Surrogate-model predictions

{"compound": "fcc Cu(110)/hexagonal Pd2Si(10-10) interface", "method": "surrogate r2SCAN+rVV10", "work of separation (WoS) [J m⁻²]": 3.34}
{"compound": "hexagonal Ru7B3(11-20)/rutile RuO2(110) interface", "method": "surrogate r2SCAN+rVV10", "work of separation (WoS) [J m⁻²]": 2.85}